A fitted model's guesses (not first-principles results):

tetragonal TaHfSb (space group I4/mmm) by ML-DFT (r2SCAN) → B/G ratio 3.43
monoclinic C4H10HgBr4F6N2 (space group C2/c) by ML-r2SCAN+rVV10 → B/G ratio 2.51
rhombohedral Ir3Lu2Ge (space group R-3m) by ML-DFT (r2SCAN) → B/G ratio 2.54
cubic MnNi3Se4 (space group P-43m) by ML-DFT (r2SCAN) → B/G ratio 1.80